iron-cobalt-hafnium-boron metallic glass (69 at.% Fe, 6 at.% Co, 4 at.% Hf and 21 at.% B) by ML-r²SCAN (remark: a learned potential made the glass) → formation energy 0.00 eV/atom
a-Ge-Bi-Zr-Hf-O (cation ratio Ge:Bi:Zr:Hf = 58:17:13:12) by ML-r²SCAN+rVV10 (remark: a learned potential made the glass) → formation energy -2.16 eV/atom
a-Zr-Si-Al-Zn-O (cation ratio Zr:Si:Al:Zn = 54:26:11:9) by ML-r²SCAN+rVV10 (remark: a learned potential made the glass) → formation energy -3.28 eV/atom
a-Te-Pb-O (cation ratio Te:Pb = 75:25) by ML-r²SCAN+rVV10 (remark: a learned potential made the glass) → formation energy -1.14 eV/atom
amorphous S25Nb32Sb13Te30 by ML-r²SCAN+rVV10 (remark: a learned potential made the glass) → formation energy -0.45 eV/atom
amorphous N95H5 at 3.289 g/cm³ by ML-r²SCAN+rVV10 (remark: a learned potential made the glass) → formation energy 0.12 eV/atom
a-Zn25B22.1O42.3N10.6 by ML-r²SCAN+rVV10 (remark: a learned potential made the glass) → formation energy -1.77 eV/atom
platinum-tungsten-nickel metallic glass (73 at.% Pt, 15 at.% W and 12 at.% Ni, density 2.218 g/cm³) by ML-r²SCAN+rVV10 (remark: a learned potential made the glass) → formation energy -0.08 eV/atom